Formula  Space group  Functional  N(E$_{F}$) [per eV per atom]
Ba$_{2}$IrMn$_{3}$  P6$_{3}$/mmc, No. 194  ML-r2SCAN  0.607
Cu2NiGaS4  I-42m  ML-r2SCAN  0.294